| Crystal | Space group | System | Theory | Remark | Result |
|---|---|---|---|---|---|
| cubic MgPd(110) contact on tetragonal TeO₂(100) | - | - | ML-r²SCAN+rVV10 with HSE06 band edges | this method failed a lab check | Φ_Bn 1.42 eV |
| Ni₇Co₂O₁₀ | P1̄ | - | ML-r²SCAN+U | - | predicted E_g 2.08 eV |
| (101̄1)-oriented Chevrel-phase Mo₃Se₄ surface | - | - | ML-RPBE | - | energy of adsorption of OH (GGA-RPBE) 0.18 eV |
| (100)-oriented AcIr₂V₄ surface | P4₂/mnm | - | ML-r²SCAN | - | surface energy σ 1.76 J/m2 |
| ordered Zn₀.₇₅Hg₀.₂₅Te | P4̄m2 | missing zinc atom (V_Zn), in the growth that favours it most | ML-r²SCAN+rVV10 with HSE06 band edges | further charges may be stable | formation energy with the Fermi level at midgap 0.39 eV |
| non-crystalline Al₀.₉₂Zr₀.₀₈O₁.₅₄ | - | - | ML-r²SCAN+rVV10 | a learned potential made the glass | energy of formation -3.26 eV atom⁻¹ |
| 1L-HfS₂/TaC(100) interface | - | - | ML-r²SCAN+rVV10 with HSE06 band edges | this method failed a lab check | Φ_Bn 0.25 eV |
| 1L-GaS/ZrC(100) interface | - | - | ML-r²SCAN+rVV10 with HSE06 band edges | this method failed a lab check | Φ_Bn 0.35 eV |
| GaP(001) covered by ZrGa₂ | - | - | ML-r²SCAN with HSE06 band edges | this method failed a lab check | Φ_Bn 0.99 eV |
| Sn₃O₃N₂ | Cm | oxygen-on-nitrogen antisite defect (O_N) | ML-DD-RSH-CAM | further charges may be stable | trap level E_t − E_v (+/0) 2.55 eV |
| Sr₈CuIn₂ | C2/m | - | ML-r²SCAN | - | predicted E_g 0.00 eV |
| (213̄0)-oriented SrZn₆Be₄ surface | P6/mmm | - | ML-r²SCAN | - | surface energy σ 1.22 J/m2 |
| Ti3Au on diamond(110) | - | - | ML-r²SCAN | - | interfacial energy 2.71 J/m2 |
| Sn₃Au/HfSiO₄ interface | - | - | ML-r²SCAN | a learned potential made the glass; this method failed a lab check | gate electrode EWF 4.45 eV |
| non-crystalline Ge₄₀S₅₃Si₇ | - | - | ML-HSE06 | a learned potential made the glass | predicted band gap excluding tail states 2.30 eV |
| Sr₈MgCd₃Pt₄ | P1̄ | - | ML-PBEsol | - | resistivity ρ at 300 K 52 μΩ-cm |
| amorphous Si69Al22Sc9 oxide | - | - | an ML model of a learned potential | - | ρ 2.38 g/cc |
| trigonal Ag₂F(011̄1)/rhombohedral CuRhO₂(101̄4) | - | - | ML-r²SCAN+rVV10 | this method failed a lab check | separation work 1.57 J/m2 |
| CaAsOF₅ | P1 | missing calcium atom (V_Ca), in the growth that favours it most | ML-r²SCAN with HSE06 band edges | further charges may be stable | formation energy with the Fermi level at midgap 1.90 eV |
| non-crystalline As₃₇Ga₃S₇Se₅₃ | - | - | an ML model of a learned potential | - | ρ 4.17 g/cc |
| hexagonal TaB₂(101̄2) contact on tetragonal CdAs₂(110) | - | - | ML-r²SCAN+rVV10 with HSE06 band edges | this method failed a lab check | Φ_Bn 0.13 eV |
| non-crystalline Si₀.₈₈Ti₀.₁₂OxNy (N/(N+O) = 0.37) | - | - | an ML model of a learned potential | - | ρ 2.70 g/cc |
| monolayer SnS on PtTe2 | - | - | ML-r²SCAN+rVV10 with HSE06 band edges | this method failed a lab check | Φ_Bn 1.15 eV |
| non-crystalline As₃₄Ga₈Se₂₉Te₂₉ | - | - | ML-r²SCAN+D3 | a learned potential made the glass | predicted band gap excluding tail states 1.24 eV |